Surrogate-model predictions for materials that may not exist (not simulated directly).

1. tetragonal Ca6Be2Cu3Ni3As8 [#139], (001) face: ML-PBEsol surface energy per unit area 0.73 J/m^2
2. monoclinic calcium carbonate [#15], (111) face: ML-r²SCAN surface energy per unit area 0.50 J/m^2